Predictions of a model fitted to DFT for materials that may not exist (not simulated directly):

When RaAg (Cmcm) is calculated with ML-DFT-PBEsol, the room-temperature resistivity is 29.5 μΩ cm.
When Hf2GaTe3 (P-4m2) is calculated with ML-DFT-r2SCAN, the room-temperature resistivity is 37.4 μΩ cm.